Surrogate-model predictions

| Formula | Space group | Case | Method | Remark | Result |
|---|---|---|---|---|---|
| quartz (SiO2) | P3221 | Ge_Si-Na_Si complex | ML-estimated HSE06 | shallow levels aren't counted | ε(-2/-3) referenced to the valence band edge 4.03 eV |
| 2H-AlN | - | extra, interstitial nitrogen atom beside calcium at an aluminum site | surrogate HSE06 | shallow levels aren't counted | ε(-2/-4) above the valence band maximum 5.32 eV |
| wurtzite GaN | - | copper replacing a gallium atom next to a nitrogen atom at an interstitial site | ML-estimated HSE06 | shallow levels aren't counted | transition level above valence band (+1/0) 1.19 eV |
| Hf0.5Zr0.5O2 in hafnia's polar orthorhombic form, with Hf and Zr in alternate (001) planes | - | Ba_Zr-Ga_O complex | ML-estimated HSE06 | shallow levels aren't counted | energy of the +5/+3 transition above the valence band top 0.91 eV |